Estimates for ideal, clean interfaces

rhombohedral LaCuO2(01-12) on an orthorhombic CsS(011) substrate; ML-r²SCAN+rVV10; interface separation energy: 0.56 J/m2
tetragonal ZrSiSe(001) on a tetragonal AgLaOS(001) substrate; ML-r²SCAN+rVV10 (remark: this method failed a lab check: work of separation); interface separation energy: 0.76 J/m2
P4/mbm RbAlF4(100) on Pnma Ca2Sn(100); ML-r²SCAN+rVV10; interface separation energy: 0.69 J/m2
Pm-3m NdB6(111) on R-3m Bi2Te2Se(0001); ML-r²SCAN+rVV10 (remark: this method failed a lab check: work of separation); interface separation energy: 0.39 J/m2